Values estimated by a neural network (not first-principles results).

ML-r²SCAN with HSE06 band edges run on RhGa on ZnTe(001) (remark: this method failed a lab check) finished: hole injection barrier = 0.69 eV